Estimates for ideal, clean interfaces

P63/mcm Sc5Si3(0001) on P-3m1 PdTe2(0001) | ML-r2SCAN+rVV10 | work of separation (WoS): 2.37 J m-2
iridium monosilicide (011) [Pnma] grown on LaGa$_2$(10-12) [P6/mmm] | ML-r2SCAN+rVV10 | work of separation (WoS): 2.56 J m-2
MgTe$_2$O$_5$(001) [Pbcn] grown on Gd$_3$GaO$_6$(110) [Cmc2$_1$] | ML-r2SCAN+rVV10 | work of separation (WoS): 0.89 J m-2
Pm-3m SrHg(110) on P-3m1 Ba5Nb4O15(0001) | ML-r2SCAN+rVV10 (remark: this method failed a lab check: work of separation) | work of separation (WoS): 0.88 J m-2